However they are worded, all statements below give machine-learned estimates of the named method's results, not calculations or measurements. Some random noise has been added.

The complex binding energy (sum of the two neutral formation energies minus that of the neutral pair) that ML-predicted HSE06 assigns to the S adatom and O substituting for Se on neighbouring sites in monolayer MoSe2 is 0.4 eV.
In this work, the pair binding energy (energy of the isolated neutral defects minus that of the neutral pair) for the N interstitial and a single Cd atom replacing Si in adjacent positions in the zircon, ZrSiO4 lattice at the ML-predicted HSE06 level is about 3.97 eV.
Using ML-predicted HSE06, we find that the total vacancy-dopant binding energy for the vacancy-centred SnAl3V cluster in silicon (remark: all defects neutral) is 4.7 eV.
If you need the neutral-state binding energy for a complex of the Si_Ge substitutional defect and substitutional La at nearest-neighbour separation in Ge, ML-predicted HSE06 gives about 0.1 eV.
The ML-predicted r2SCAN+rVV10 functional places the relaxed work of separation (impurity left on the energetically preferred surface) for the interface between Bi(0001) and β-gallia-type Ga2O3(100) containing 1.2e15 atoms/cm² of C (remark: this method failed a lab check: a work of adhesion's change between two substrates) at about 0.49 J/m2.
The ML-predicted HSE06 result for the binding energy (cost of moving the two defects far apart, all species neutral) of Re occupying one Ge site paired with an extra Sc atom between lattice sites at nearest-neighbour distance in SiGe (F-43m) is 2.03 eV.
Our ML-predicted r2SCAN estimate of the relaxed work of separation (cost per unit area of detaching the film, with the impurity on the more favourable face) for the Ni(001)/CaF2(111) (fluorite structure) interface with S at 2.2 atoms per nm² (remark: not checked against measurements) is about 0.12 J/m2.
Question: For rutile GeO2 containing a single Pt interstitial and the Y-on-Ge substitution as nearest neighbours, what is the neutral-pair binding energy in ML-predicted HSE06? Answer: 4.17 eV.
Turning to the VH2/Si(001) interface with the Ag interstitial (remark: an idealized interface), the ML-predicted r2SCAN segregation energy per atom (most stable interface position minus a position inside the semiconductor) amounts to -2.1 eV.
Evaluating the stepwise interstitial binding energy for the complex formed when the Ru_i defect joins a vacancy whose nearest neighbours include one P in Ge (remark: all defects neutral) with ML-predicted HSE06 gives 4.02 eV.
